Approximate values from a learned model:

At the ML-r²SCAN+rVV10 level, the radium lead selenide RaPb₄Se₅ in Immm, orthorhombic shows a net magnetic moment μ of 0.000 μ_B/atom.
At the ML-r2SCAN level, SrLaAg4 in Imm2 shows a vt of 1.45 km s⁻¹.
According to ML-r²SCAN+rVV10, hexagonal Sm (0001) on L12 NbIr₃ (100) has a minimum interfacial distance of 2.74 Å.
According to ML-r²SCAN+rVV10 and r²SCAN, the thallium lutetium selenide TlLuSe₂ in R3̄m, rhombohedral has an average longitudinal optical (LO) phonon energy of 19.2 meV.
According to ML-r²SCAN with HSE06's shift, a-In₂O₃-Ga₂O₃-ZnO (molar ratio 39:23.6:37.4) (remark: a learned potential made the glass; this method failed a lab check) has a n (λ = 633 nm) of 2.058.
At the ML-r²SCAN with spin–orbit coupling level, Ag3SeCl in R3 shows a r2SCAN-calculated gap including spin-orbit effects of 0.76 eV.
According to ML-r²SCAN+U, Ge3Mo2WO12 in Cmcm has a separation of the two highest valence bands in the VBM spin channel of 0.051 eV.
At the ML-r2SCAN level, TiNb2Ag4Sb4 in Pm shows a volumetric mass density of 8.29 g/cm³.